Learned estimates of DFT results for possibly hypothetical materials

When monoclinic Sr2Pt2In in C2/c, #15 is calculated with ML-r²SCAN, the shear wave velocity is 1.84 km s⁻¹.
We ran ML-r2SCAN+rVV10 on melt-quenched amorphous Ti0.48Al0.33Ta0.19Ox (remark: a learned potential made the glass) and found that its mean number of nearest neighbours around a cation is 5.31.